These calculated values have been blurred a little, so none is exact

When N on O's site next to interstitial Cu in alpha-Al2O3 (R-3c) is calculated with approximate HSE06 (remark: the host may rearrange around N_O–Cu_i(-2)), the transition level above valence band (0/-2) is 7.22 eV.